This document contains no calculations or measurements, only machine-learned estimates of what each named method would give. Some random noise has been added.

We report the ML-predicted HSE06 sequential binding energy (energy with which the preformed neutral cluster holds one further neutral interstitial) for Si containing an interstitial N atom attached to a single Al4V defect as about 5.10 eV.
Note on the Zn interstitial held at a vacancy decorated with three In on adjacent substitutional sites in germanium (remark: all defects neutral): stepwise interstitial binding energy with ML-predicted HSE06 is about 2.3 eV.
The table lists the ML-predicted HSE06 neutral-pair binding energy (positive when the pair is more stable than its separate neutral parts) for the 1NN complex of a single Na interstitial with a substitutional Be atom in Ge as 1.7 eV.
System: Mg on the Si sublattice and Au on the Si sublattice in adjacent positions in the silicon lattice; functional: ML-predicted HSE06; binding energy (neutral pair relative to its separate neutral parts, positive if bound): 1.67 eV.
According to ML-predicted HSE06, the interstitial detachment energy (cost of moving the added interstitial far from the cluster, all species neutral) for one Cl atom in an interstitial position added to a monovacancy with one Bi substituted in its first shell in germanium equals about 2.6 eV.
The ML-predicted HSE06 binding energy (separated minus paired, all defects neutral) for Hf on the Si sublattice as a nearest neighbour of the F_Ge substitutional defect in SiGe is 2.7 eV.
As for a vacant site bordered by three Te and one Mg in substitutional positions in Si (remark: all defects neutral), the total vacancy-dopant binding energy with ML-predicted HSE06 comes out at 10.0 eV.
